Learned estimates of DFT results for real and hypothetical materials (not first-principles results)

ML-r2SCAN run on Ca2MgNP in Cmc21 finished: strongest IR peak position = 385 cm⁻¹
ML-r2SCAN and HSE06 run on MgCdV2O7 in C2 finished: strongest IR peak position = 748 cm⁻¹
ML-r2SCAN run on NaIO3 (sodium iodate) in R3c finished: strongest IR peak position = 743 cm⁻¹
ML-r2SCAN+rVV10 and r2SCAN run on CaScMn2In7P10 in F-43m finished: strongest IR peak position = 278 cm⁻¹
ML-r2SCAN run on TbInSiO5 in Pbca finished: strongest IR peak position = 883 cm⁻¹
ML-r2SCAN and HSE06 run on Li2NiO2 in I4/mmm finished: strongest IR peak position = 599 cm⁻¹
ML-r2SCAN run on Sc24U3WO48 in R-3 finished: strongest IR peak position = 414 cm⁻¹
ML-r2SCAN and HSE06 run on Ag3InHfO5 in P-31m finished: strongest IR peak position = 357 cm⁻¹